According to ML-r2SCAN+D3, non-crystalline Ge$_{0.4}$S$_{0.35}$Ga$_{0.15}$Se$_{0.1}$ (remark: a learned potential made the glass) has an E$_{form}$ of -0.24 eV per atom. According to ML-r2SCAN, amorphous Al70As30 oxide (remark: a learned potential made the glass) has an E$_{form}$ of -2.77 eV per atom. At the ML-r2SCAN level, amorphous Ta38Al35La25Si2 oxide (remark: a learned potential made the glass) shows an E$_{form}$ of -3.24 eV per atom. At the ML-r2SCAN+D3 level, amorphous Sb19Si23S52Se6 (remark: a learned potential made the glass) shows an E$_{form}$ of -0.44 eV per atom. At the ML-r2SCAN level, non-crystalline Si$_{0.57}$Ta$_{0.22}$La$_{0.21}$O$_2$ (remark: a learned potential made the glass) shows an E$_{form}$ of -3.10 eV per atom. At the ML-r2SCAN+D3 level, non-crystalline silicon-selenium (40 at.% Si and 60 at.% Se) (remark: a learned potential made the glass) shows an E$_{form}$ of -0.34 eV per atom. According to ML-r2SCAN+D3, non-crystalline Te$_{0.37}$As$_{0.3}$Ge$_{0.2}$Si$_{0.13}$ (remark: a learned potential made the glass) has an E$_{form}$ of 0.07 eV per atom. At the ML-r2SCAN+D3 level, non-crystalline Si$_{0.68}$As$_{0.32}$ (remark: a learned potential made the glass) shows an E$_{form}$ of -0.33 eV per atom. At the ML-r2SCAN level, amorphous Si45Sc29Y18La8 oxynitride with 21% N (remark: a learned potential made the glass) shows an E$_{form}$ of -2.95 eV per atom. According to ML-r2SCAN, amorphous Si57Ta38Y5 oxynitride with 6% N (remark: a learned potential made the glass) has an E$_{form}$ of -2.83 eV per atom. At the ML-r2SCAN level, non-crystalline Mg$_{0.61}$Si$_{0.32}$Ti$_{0.07}$O$_{1.39}$ (remark: a learned potential made the glass) shows an E$_{form}$ of -2.95 eV per atom. According to ML-r2SCAN+D3, non-crystalline Ge$_{0.63}$S$_{0.32}$Mo$_{0.05}$ (remark: a learned potential made the glass) has an E$_{form}$ of -0.14 eV per atom. At the ML-r2SCAN+D3 level, non-crystalline S$_{0.57}$Se$_{0.16}$Ga$_{0.12}$Te$_{0.12}$Si$_{0.03}$ (remark: a learned potential made the glass) shows an E$_{form}$ of -0.20 eV per atom. At the ML-r2SCAN level, non-crystalline Ti$_{0.46}$La$_{0.27}$Si$_{0.27}$O$_{1.86}$ (remark: a learned potential made the glass) shows an E$_{form}$ of -3.21 eV per atom. According to ML-r2SCAN+D3, amorphous Sb36Si10S54 (remark: a learned potential made the glass) has an E$_{form}$ of -0.30 eV per atom. According to ML-r2SCAN, non-crystalline GeTiO$_x$ (Ge:Ti = 85:15) (remark: a learned potential made the glass) has an E$_{form}$ of -2.23 eV per atom. At the ML-r2SCAN level, non-crystalline Si$_{0.77}$Y$_{0.23}$O$_x$ (remark: a learned potential made the glass) shows an E$_{form}$ of -3.10 eV per atom. At the ML-r2SCAN level, non-crystalline silicon lanthanum magnesium oxynitride (Si$_{0.46}$La$_{0.3}$Mg$_{0.24}$O$_{1.492}$N$_{0.079}$) (remark: a learned potential made the glass) shows an E$_{form}$ of -3.11 eV per atom. According to ML-r2SCAN, amorphous La41Al37Se14Ta8 oxide (remark: a learned potential made the glass) has an E$_{form}$ of -3.18 eV per atom. At the ML-r2SCAN+D3 level, non-crystalline Te$_{0.69}$Se$_{0.16}$Ge$_{0.09}$Si$_{0.06}$ (remark: a learned potential made the glass) shows an E$_{form}$ of 0.03 eV per atom. According to ML-r2SCAN, amorphous Si56La40Ti4 oxynitride with 17% N (remark: a learned potential made the glass) has an E$_{form}$ of -2.95 eV per atom. According to ML-r2SCAN, non-crystalline magnesium scandium tantalum oxynitride (Mg$_{0.9}$Sc$_{0.07}$Ta$_{0.03}$O$_{0.812}$N$_{0.178}$) (remark: a learned potential made the glass) has an E$_{form}$ of -2.39 eV per atom. According to ML-r2SCAN+D3, amorphous Si12Sb7S81 (remark: a learned potential made the glass) has an E$_{form}$ of -0.20 eV per atom. At the ML-r2SCAN level, amorphous Si75La17Ti8 oxide (remark: a learned potential made the glass) shows an E$_{form}$ of -3.07 eV per atom. At the ML-r2SCAN+D3 level, non-crystalline Se$_{0.49}$Te$_{0.25}$Ga$_{0.18}$Ge$_{0.08}$ (remark: a learned potential made the glass) shows an E$_{form}$ of -0.24 eV per atom. According to ML-r2SCAN, amorphous Se49Ta26Sc25 oxide (remark: a learned potential made the glass) has an E$_{form}$ of -2.38 eV per atom. According to ML-r2SCAN, non-crystalline silicon lanthanum oxynitride (Si$_{0.91}$La$_{0.09}$O$_{1.471}$N$_{0.323}$) (remark: a learned potential made the glass) has an E$_{form}$ of -2.58 eV per atom. At the ML-r2SCAN level, non-crystalline Sc$_{0.58}$Te$_{0.42}$O$_{1.71}$ (remark: a learned potential made the glass) shows an E$_{form}$ of -2.50 eV per atom. At the ML-r2SCAN level, non-crystalline silicon aluminum strontium oxynitride (Si$_{0.44}$Al$_{0.43}$Sr$_{0.13}$O$_{1.123}$N$_{0.355}$) (remark: a learned potential made the glass) shows an E$_{form}$ of -2.58 eV per atom. At the ML-r2SCAN level, non-crystalline silicon yttrium oxynitride (Si$_{0.97}$Y$_{0.03}$O$_{1.055}$N$_{0.62}$) (remark: a learned potential made the glass) shows an E$_{form}$ of -2.13 eV per atom. At the ML-r2SCAN level, non-crystalline SiTiO$_x$ (Si:Ti = 81:19) (remark: a learned potential made the glass) shows an E$_{form}$ of -2.94 eV per atom. According to ML-r2SCAN, amorphous Sn52Sr35Al13 oxide (remark: a learned potential made the glass) has an E$_{form}$ of -2.45 eV per atom.